Estimated by a model fitted to DFT

* MoSi2(110)/Cr3C2(001) stack: surrogate r2SCAN+rVV10 work of separation (WoS) 4.4 J m⁻²
* P63/mmc Ti2AlC(0001) on C2/c Pd5B2(100): surrogate r2SCAN+rVV10 work of separation (WoS) 4.49 J m⁻²
* NiBr2(0001)/AgGaTe2(101) stack: surrogate r2SCAN+rVV10 work of separation (WoS) 0.22 J m⁻²
* ScSb(100)/ErAs(100) stack: surrogate r2SCAN+rVV10 work of separation (WoS) 1.53 J m⁻²
* AlTi4N3(0001)/Cu2GeTe3(010) stack: surrogate r2SCAN+rVV10 work of separation (WoS) 2.68 J m⁻²
* Ni3Sn4(001)/LiPb(11-20) stack: surrogate r2SCAN+rVV10 work of separation (WoS) 1.27 J m⁻²
* P63/mmc SrAgP(10-12) on C2/c SrAl4O7(100): surrogate r2SCAN+rVV10 work of separation (WoS) 0.97 J m⁻²
* HfN(100)/Zr2Se(010) stack: surrogate r2SCAN+rVV10 work of separation (WoS) 2.1 J m⁻²